## boron(III) fluoride (R-3)
ML-r2SCAN shifted to the HSE06 gap results
α<sub>dir</sub>(589 nm): 0.0 per μm

## Tm<sub>2</sub>O<sub>2</sub>(CN<sub>2</sub>) (P-3m1)
ML-r2SCAN results
zone-center wavenumber ν<sub>LO</sub> of the highest longitudinal mode: 2255 1/cm